A fitted model's guesses for possibly hypothetical materials (not calculations):

When ZrGa2 on Ga2AsP(001) is calculated with ML-DFT-r2SCAN, the interfacial energy is 0.70 J/m^2.
When WRh₃/Si(111), with Ge segregation is calculated with ML-DFT-r2SCAN, the interfacial energy is -0.71 J/m^2.